README: all listed values are machine-learned estimates of what the stated method would give and should not be cited as calculations or measurements. Some random noise has been added.

The value we adopt for the estimated r2SCAN relaxed separation work (lower of the values for leaving the impurity on the film or on the substrate) of Ni(001) in contact with rutile-type RuO2(110) across an interface containing Ti at an areal density of 2.6 nm^-2 (remark: not checked against measurements) is 1.7 J/m².
Q: What is the estimated r2SCAN+rVV10 relaxed separation energy per unit area for the interface between Cu3Au(111) and AlF3(10-10) (rhombohedral trifluoride structure) containing H at a coverage of 0.20 ML (remark: this method failed a lab check: a work of adhesion's change between two substrates)? A: about 0.32 J/m2.
For the relaxed work of separation (cost per unit area of detaching the film, with the impurity on the more favourable face) of the CuPd(110)/tugarinovite-type WO2(100) boundary decorated with H at an areal density of 4.5 nm^-2 (remark: this method has passed no lab check, and failed one on pairs that react), estimated r2SCAN+rVV10 yields about 1.32 J/m².
Within estimated r2SCAN, the relaxed separation energy per unit area for Ir(111) deposited over S at 0.33 monolayer coverage on B-type pentoxide-type Nb2O5(110) (remark: not checked against measurements) comes to 0.2 J/m².
We report the estimated r2SCAN relaxed separation energy per unit area for an overlayer of W(110) on Mn5Si3-type Ti5Si3(10-10) with 5.9e14 atoms/cm² of Cr at the buried interface (remark: not checked against measurements) as about 4.0 J/m2.
Note that the estimated r2SCAN relaxed work of adhesion for the interface between Ir(111) and Pd2Si(0001) (Fe2P structure) containing an amount of B equivalent to 0.81 ML (remark: not checked against measurements) is about 2.5 J/m².
Applied to an overlayer of Bi(0001) on MnP-type NiSi(111) with 4.4e14 Zr atoms per square centimetre at the buried interface (remark: this method has passed no lab check, and failed one on pairs that react), estimated r2SCAN+rVV10 gives the impurity-modified work of separation as 2.0 J/m2.
